Surrogate-model predictions

Compound	Symmetry	Case	Functional	Remark	Result
Hf0.5Zr0.5O2 in hafnia's polar orthorhombic form, with Hf and Zr in alternate (001) planes	-	Li on Hf's site next to Si on Hf's site	ML-HSE06	shallow levels aren't counted	ε(+1/0) above the valence band maximum 0.87 eV
diamond cubic Si	Fd-3m	interstitial Co next to interstitial Mn	ML-predicted HSE06	shallow levels aren't counted	location of ε(+1/0) above the valence band edge 0.81 eV
rock-salt MgO	-	single S atom replacing O directly beside Y substituting for Mg	ML-predicted HSE06	shallow levels aren't counted	+1/0 charge-state transition energy above the VBM 6.27 eV
crystalline InGaZnO4, with Ga and Zn ordered in rows	-	single Ga vacancy paired with Zn occupying one In site at nearest-neighbour distance	ML-predicted HSE06	shallow levels aren't counted	transition level above valence band (+2/+1) 0.05 eV
2H-AlN	-	1NN complex of the O-on-N substitution with the Ag_Al substitutional defect	ML-estimated HSE06	shallow levels aren't counted	transition level above valence band (0/-1) 1.62 eV
monoclinic Ga2O3	-	nearest-neighbour configuration of Ca substituting for Ga and Na occupying one Ga site	estimated HSE06	shallow levels aren't counted	ε(+1/0) above the valence band maximum 0.66 eV
hafnon, HfSiO4	-	complex of the Cu_Hf substitutional defect and the La_Hf substitutional defect at nearest-neighbour separation	ML-estimated HSE06	shallow levels aren't counted	-2/-3 level, VBM-referenced 2.43 eV
β-Si3N4	-	substitutional C on the Si site and C occupying one N site side by side	ML-HSE06	shallow levels aren't counted	ε(0/-1) above the valence band maximum 2.16 eV
zinc-blende ZnS	-	nearest-neighbor pair of a V_S vacancy and substitutional N on the S sublattice	estimated HSE06	shallow levels aren't counted	location of ε(+1/-1) above the valence band edge 1.99 eV
tetragonal SrTiO3	-	first-neighbour pair formed by one Ni atom in an interstitial position and one H atom in an interstitial position	estimated HSE06	shallow levels aren't counted	energy of the +3/+2 transition above the valence band top 1.9 eV
monoclinic HfO2	-	single Y atom replacing Hf and the Hf monovacancy on neighbouring sites	ML-estimated HSE06	shallow levels aren't counted	thermodynamic -1/-3 level above the valence band 2.16 eV
rutile GeO2	P42/mnm	interstitial H next to interstitial Li	ML-predicted HSE06	shallow levels aren't counted	thermodynamic +2/0 level above the valence band 3.61 eV
4H-SiC	-	complex of Cl at the Si position and vanadium at the Si position	ML-HSE	shallow levels aren't counted	transition level above valence band (+1/0) 1.75 eV
θ-Al2O3	C2/m	nearest-neighbor pair of a Zr_Al substitution and Hf on the Al site	estimated HSE06	shallow levels aren't counted	ε(+1/0) − E_V 4.88 eV
ceria (CeO2)	Fm-3m	Zn on Ce's site next to interstitial vanadium (V, which isn't a vacancy)	estimated HSE06	shallow levels aren't counted	transition level above valence band (+4/+3) 0.38 eV
wurtzite GaN	P63mc	Ag_Ga-C_N pair	ML-estimated HSE06	shallow levels aren't counted	transition level above valence band (-2/-3) 3.06 eV
2H-MoS2	-	Cl on S's site next to In on Mo's site	ML-HSE06	shallow levels aren't counted	E(0/-1) − E_VBM 0.01 eV
2H-WS2	-	nearest-neighbour configuration of substitutional P on the W site and the Sn_W substitutional defect	ML-predicted HSE06	shallow levels aren't counted	-1/-2 charge-state transition energy above the VBM 0.64 eV
baddeleyite (ZrO2)	-	Na in place of one Zr atom beside a Mg atom occupying a Zr site	estimated HSE06	shallow levels aren't counted	E(-1/-3) − E_VBM 1.64 eV
alpha-quartz SiO2	-	I-on-O substitution with C at a site normally held by O as its nearest neighbour	ML-estimated HSE06	shallow levels aren't counted	E(+2/+1) − E_VBM 1.56 eV
zinc-blende GaP	-	P vacancy beside Ti in place of one Ga atom	ML-predicted HSE06	shallow levels aren't counted	transition level above valence band (+2/+1) 0.49 eV
diamond-cubic Ge	Fd-3m	Bi at a site normally held by Ge immediately neighbouring a vacant Ge site	surrogate HSE06	shallow levels aren't counted	ε(-2/-3) − E_V 0.6 eV
zinc-blende GaAs	-	S at a site normally held by As with Hf substituting for Ga as its nearest neighbour	surrogate HSE06	shallow levels aren't counted	location of ε(+2/0) above the valence band edge 1.04 eV
h-BN	-	Si_B-Co_i complex	estimated HSE06	shallow levels aren't counted	0/-1 level relative to the VBM 5.36 eV